Estimates for ideal, clean interfaces

According to ML-predicted r2SCAN+rVV10, P4/mmm FePt(001) on Pnma FeB(210) has a separation work of 4.52 J m⁻².